A fitted model's guesses for materials that may not exist.

K3RbU4Tl4O16 (Imm2, No. 44); ML-DFT (r2SCAN); total (electronic + ionic) dielectric constant 20.7
Sm2MgSiO6 (P21/c, No. 14); ML-DFT (r2SCAN); total (electronic + ionic) dielectric constant 17.2
BaNb2F12 (P-1, No. 2); ML-r²SCAN and r²SCAN+rVV10; total (electronic + ionic) dielectric constant 7.4
CsScAlBi3Te8 (P21/m, No. 11); ML-r²SCAN+rVV10; total (electronic + ionic) dielectric constant 27.0
ScCd3Sb3 (R-3); ML-r²SCAN and r²SCAN+rVV10; total (electronic + ionic) dielectric constant 34.8
CoNiAsO4 (P-43n, No. 218); ML-r²SCAN+U and HSE06; total (electronic + ionic) dielectric constant 7.5
AgPdF3 (P21/m); ML-DFT (r2SCAN); total (electronic + ionic) dielectric constant 7.2
LuMnO4 (P2/c, No. 13); ML-r²SCAN, with HSE06's ε∞; total (electronic + ionic) dielectric constant 20.2
RhIr(BO3)2 (R-3, No. 148); ML-DFT (r2SCAN); total (electronic + ionic) dielectric constant 8.8
KNa7Ba4Mg4(PO4)8 (P1, No. 1); ML-DFT (r2SCAN); total (electronic + ionic) dielectric constant 10.2
SrCu2F6 (Cm, No. 8); ML-r²SCAN and HSE06; total (electronic + ionic) dielectric constant 7.7
CdZn4O5 (C2/m); ML-PBE0; total (electronic + ionic) dielectric constant 19.6
TlInPaBr6 (P-31c, No. 163); ML-r²SCAN and r²SCAN+rVV10; total (electronic + ionic) dielectric constant 10.3
Li2MnBr4 (Cmmm, No. 65); ML-r²SCAN+U and HSE06; total (electronic + ionic) dielectric constant 10.6
WVO2(OH)2 (P21, No. 4); ML-r²SCAN+U, with HSE06's ε∞; total (electronic + ionic) dielectric constant 13.2
CsSbN2 (Pbca); ML-DFT (r2SCAN); total (electronic + ionic) dielectric constant 12.5
Cu4HfS4 (I-42m, No. 121); ML-DFT (r2SCAN); total (electronic + ionic) dielectric constant 9.0
Ca2ZrSnO6 (Fm-3m, No. 225); ML-DFT (r2SCAN); total (electronic + ionic) dielectric constant 35.6
Rb3ScF8 (P1, No. 1); ML-PBEsol+U; total (electronic + ionic) dielectric constant 7.6
NiCrSe(PSe4) (C2/c); ML-r²SCAN+U and HSE06; total (electronic + ionic) dielectric constant 12.8
SrCdSe2 (R-3m); ML-r²SCAN and r²SCAN+rVV10; total (electronic + ionic) dielectric constant 18.8
Pr2CuAuO4 (P-6m2, No. 187); ML-DFT (r2SCAN); total (electronic + ionic) dielectric constant 11.5
LiCr2AgO8 (P-1, No. 2); ML-r²SCAN+U and HSE06; total (electronic + ionic) dielectric constant 9.6
SrMnIrO6 (P312, No. 149); ML-DFT (r2SCAN); total (electronic + ionic) dielectric constant 16.7